Machine-learning estimates, not calculations

We ran ML-predicted r2SCAN+rVV10 on Ag(110) (Fm-3m) covered by NiSb(0001) (P6_3/mmc) and found that its work of separation is 2.2 J/m^2. When ScGe(001) (Cmcm) covered by Ni2B(101) (I4/mcm) is calculated with ML-predicted r2SCAN+rVV10, the work of separation is 3.2 J/m^2. When DyCl3(010) (Cmcm) covered by Zr3AlN(001) (Cmcm) is calculated with ML-predicted r2SCAN+rVV10 (remark: this method failed a lab check: work of separation), the work of separation is 1.4 J/m^2. We ran ML-predicted r2SCAN+rVV10 on ThCl4(101) (I4_1/amd) covered by LaH2(111) (Fm-3m) (remark: this method failed a lab check: work of separation) and found that its work of separation is 0.6 J/m^2.